These calculated values have been blurred a little, so none is exact

compound  space group  system  method  remark  result
diamond cubic Si  Fd-3m  complex of B substituting for Si and a Mn atom at an interstitial site  approximate HSE06  at or just beyond a band edge in HSE06  position of the 0/-1 level above the VBM 1.65 eV
zinc-blende GaAs  -  first-neighbour pair formed by As on the Ga sublattice and one B atom in place of a host Ga atom  approximate HSE06  -  transition level for +2/+1 relative to the VBM 0.32 eV
4H-SiC  -  nearest-neighbor pair of a boron atom occupying a carbon site and a boron atom occupying a carbon site  approximate HSE06  -  -1/-2 thermodynamic level (from VBM) 1.45 eV
c-BN  -  Si at a site normally held by B and the H_i defect on neighbouring sites  approximate HSE06  -  transition level above valence band (+2/0) 2.21 eV
monoclinic ZrO2  -  first-neighbour pair formed by La at a site normally held by Zr and one Ca atom in place of a host Zr atom  approximate HSE06  the host may rearrange around Ca_Zr–La_Zr(+2); the host may rearrange around Ca_Zr–La_Zr(0)  position of the +2/0 level above the VBM 0.07 eV
alpha-Al2O3  R-3c  F_O-V_Al pair  approximate HSE06  -  -1/-2 ionization level above the VBM 1.91 eV
α-quartz SiO2  P3221  As_Si-V_O complex  approximate HSE06  the host may rearrange around As_Si–v_O(+1)  E(+1/0) − E_VBM 5.22 eV
polar orthorhombic HfO2  -  nearest-neighbour configuration of interstitial H and an extra O atom between lattice sites  approximate HSE06  -  transition level above valence band (-1/-3) 3.74 eV
hexagonal La2O3  -  one Sr atom in place of a host La atom directly beside the Si-on-La substitution  approximate HSE06  the host may rearrange around Si_La–Sr_La(+2)  +2/+1 charge-state transition energy above the VBM -0.02 eV
diamond (C)  -  Ge_C-Ge_C pair  approximate HSE06  -  thermodynamic charge transition level (+1/0) from the valence band 1.09 eV
alpha-SnO  P4/nmm  F on O's site next to Y on Sn's site  approximate HSE06  F_O–Y_Sn(+2) has rearranged away from the named sites; F_O–Y_Sn(0) has rearranged away from the named sites  +2/0 thermodynamic level (from VBM) 0.08 eV
zinc-blende BAs  -  beryllium atom occupying a boron site paired with a missing boron atom  approximate HSE06  at or just beyond a band edge in HSE06  ε(+1/0) − E_V -0.23 eV
wurtzite ZnO  -  substitutional S on the O site as a nearest neighbour of the Na_Zn substitutional defect  approximate HSE06  -  E(+1/-1) − E_VBM 1.08 eV
crystalline InGaZnO4, with Ga and Zn ordered in rows  -  W on In's site next to a vacancy of Ga  approximate HSE06  W_In–v_Ga(0) can rearrange into a lower defect; W_In–v_Ga can rearrange into a lower defect  thermodynamic +1/0 level above the valence band 1.37 eV
Hf0.5Zr0.5O2 in hafnia's polar orthorhombic form, with Hf and Zr in alternate (001) planes  -  substitutional Mg on the Hf site immediately neighbouring Al occupying one Hf site  approximate HSE06  the host may rearrange around Al_Hf–Mg_Hf(+1); a lower state of Al_Hf–Mg_Hf(+1) may be missing; the host may rearrange around Al_Hf–Mg_Hf(0)  transition level above valence band (+1/0) 0.66 eV
β-Ga2O3  -  Mo replacing a Ga atom  approximate HSE06  -  ε(+3/+2) above the valence band maximum 1.75 eV